ML-r2SCAN on a learned potential's paths predicts that S<sub>i</sub> diffusion in Sr<sub>3</sub>Sc<sub>2</sub>S<sub>6</sub> (I4/mmm) (ion charge: -2, path: the easiest) has a migration energy of 0.67 eV.
ML-HSE06 on a learned potential's paths gives migration of the Zn vacancy in zinc tin phosphide (I-42d) (ion charge: 2, path: the easiest) a migration energy of 1.79 eV.
ML-r2SCAN on a learned potential's paths predicts that migration of the Zn vacancy in PdZn<sub>2</sub> (Fm-3m) (path: the easiest) has a migration energy of 0.41 eV.
ML-r2SCAN on a learned potential's paths gives migration of the Sc vacancy in Sc<sub>3</sub>In<sub>3</sub>B<sub>2</sub>O<sub>12</sub> (C2) (ion charge: 3, path: the easiest) a migration energy of 2.34 eV.
ML-r2SCAN on a learned potential's paths predicts that Ru<sub>i</sub> diffusion in ruthenium (Fm-3m) (path: the easiest) has a migration energy of 0.48 eV.
ML-r2SCAN on a learned potential's paths predicts that Mg migration by the interstitial mechanism in MgSb2 (P21/c) (path: the easiest) has a migration energy of 0.44 eV.
ML-HSE06 on a learned potential's paths predicts that migration of the Zn vacancy in Zn<sub>2</sub>CO<sub>4</sub> (Imma) (ion charge: 2, path: the easiest) has a migration energy of 0.44 eV.
ML-r2SCAN on a learned potential's paths predicts that P migration by the vacancy mechanism in CaGe(PO4)2 (C2/m) (charge: 2, path: the easiest) has a migration energy of 2.18 eV.